Estimates for ideal, clean interfaces

| Crystal | Functional | Remark | Work of separation [J/m²] |
|---|---|---|---|
| P63/m Nb3S4(10-10) on Pnma YScO3(100) | ML-estimated r2SCAN+rVV10 | this method failed a lab check: work of separation | 1.48 |
| P21 Te2O5(001) on Immm Na2PtO2(011) | ML-estimated r2SCAN+rVV10 | - | 0.92 |